Surrogate-model predictions

## alpha-Al2O3 (R-3c), Na on Al's site next to interstitial Li
ML-predicted HSE06 results
binding energy Eb (positive if bound) for Na_Al⁻ + Liᵢ⁺ → (Na_Al-Liᵢ)⁰: 0.91 eV

## 4H-CSi, Bi-Mg pair (BiSi–MgSi)
estimated HSE06 results
binding energy Eb (positive if bound) for n-type limit, EF = Ec: -0.43 eV

## baddeleyite-type HfO₂, Ba-N pair (Ba_Hf–Nᵢ)
surrogate HSE06 results
remark: shallow levels aren't counted
(−/3−) charge transition level above the VBM: 3.22 eV

## hexagonal GaN, Re-Li pair (Re_Ga–Liᵢ)
ML-HSE06 results
binding energy Eb (positive if bound) for neutral pair from neutral constituents: 1.02 eV

## AlN (P63mc), Mg migration by the interstitial mechanism, wurtzite, charge 0
ML-r²SCAN results
migration barrier: 1.38 eV

## zinc-blende AsGa, C-Ta pair (CGa–TaGa)
surrogate HSE06 results
binding energy Eb (positive if bound) for C_Ga⁺ + Ta_Ga²⁺ → (C_Ga-Ta_Ga)³⁺: -0.37 eV

## Ga2O3 (C2/m), K migration by the vacancy mechanism, β-phase, on Ga's site, paired with a vacancy of Ga, charge -5
ML-r²SCAN results
migration barrier: 2.26 eV

## baddeleyite (O₂Zr), Ag-Cd pair (AgZr–CdZr)
ML-estimated HSE06 results
binding energy Eb (positive if bound) for Ag_Zr³⁻ + Cd_Zr²⁻ → (Ag_Zr-Cd_Zr)⁵⁻: -0.85 eV

## sinoite (N₂OSi₂), Mg-Zr pair (MgSi–ZrSi)
ML-predicted HSE06 results
binding energy Eb (positive if bound) for neutral pair from neutral constituents: 0.8 eV

## zinc-blende GaP, Sr-Zr pair (SrGa–ZrGa)
estimated HSE06 results
remark: shallow levels aren't counted
(+/0) charge transition level above the VBM: 0.02 eV

## alpha-quartz SiO2 (P3221), N on O's site next to interstitial Cu
estimated HSE06 results
remark: shallow levels aren't counted
(0/2−) charge transition level below the CBM: 0.8 eV

## zinc-blende GaSb (F-43m), C-Ga pair (CGa–GaSb)
ML-predicted HSE06 results
binding energy Eb (positive if bound) for p-type limit, EF = Ev: 0.76 eV

## wurtzite OZn (P6₃mc), Mn-Sb pair (MnZn–SbZn)
ML-predicted HSE06 results
binding energy Eb (positive if bound) for Mn_Zn⁰ + Sb_Zn²⁺ → (Mn_Zn-Sb_Zn)²⁺: 0.35 eV

## hexagonal La₂O₃ (P-3m1), S-Li pair (S_O–Liᵢ)
ML-estimated HSE06 results
binding energy Eb (positive if bound) for EF = Ev + Eg/2: 0.16 eV

## c-In₂O₃, S-S pair (SO–SO)
ML-estimated HSE06 results
binding energy Eb (positive if bound) for neutral pair from neutral constituents: 0.21 eV